Surrogate-model predictions

Calculations on Zr5Ge3 (0001) (P63/mcm) covered by Ti3SiC2 (0001) (P63/mmc) with ML-r2SCAN+rVV10 yield a work of separation of 3.8 J m-2.

With ML-r2SCAN+rVV10, we obtain for Mo (110) (Im-3m) covered by W2C (111) (Pbcn) a work of separation of 5.1 J m-2.

With ML-r2SCAN+rVV10, we obtain for HfSe3 (001) (P21/m) covered by W (100) (Pm-3n) (remark: this method failed a lab check: work of separation) a work of separation of 2.5 J m-2.

Calculations on Ir (001)/Mo5Si3 (101) with ML-r2SCAN+rVV10 (remark: this method has passed no lab check, and failed one on pairs that react) yield a work of separation of 5.5 J m-2.

Calculations on P42/mnm MoO2(100) on C2/m In2Si2O7(010) with ML-r2SCAN+rVV10 (remark: this method failed a lab check: work of separation) yield a work of separation of 0.6 J m-2.

Calculations on Nb5Se4 (110) (I4/m) covered by Ta3Al2C (110) (P4132) with ML-r2SCAN+rVV10 yield a work of separation of 2.1 J m-2.

With ML-r2SCAN+rVV10, we obtain for SnO2 (100) (P42/mnm) covered by CuAlS2 (101) (I-42d) a work of separation of 1.3 J m-2.

Calculations on BaTiO3 (210) (P4mm) covered by TaRu (111) (P4/mmm) with ML-r2SCAN+rVV10 (remark: this method failed a lab check: work of separation) yield a work of separation of 2.5 J m-2.